MnGe [C2/m] by ML-PBEsol + spin-orbit coupling => intrinsic resistivity at 300 K 92 μΩ-cm
amorphous Al54Ga46 oxynitride with 12% N by an ML model of a learned potential => ρ 3.6 g/cm^3
Ca3Se2S [R3m] by ML-hybrid DFT (HSE06) => predicted electronic band gap 3.6 eV
Be2MgS3 [Cc] by ML-G0W0 with spin-orbit coupling => predicted electronic band gap 4.9 eV
CaPdAu6(111) surface [P4/mmm] by ML-DFT (r2SCAN) => surface energy σ 0.9 J/m²
a-GaPO4/Si interface by ML-r2SCAN with hybrid band edges (remark: a learned potential made the glass; this method failed a lab check) => CBM of GaPO4 relative to Si 1.8 eV
BaIn2Se4 [Cccm], F on Se's site by ML-r2SCAN+rVV10 with HSE06 band edges (remark: further charges may be stable) => (+1/0) CTL above the VBM 1.9 eV
SnF4 [I4/mmm] by ML-r2SCAN+rVV10 => predicted electronic band gap 4.1 eV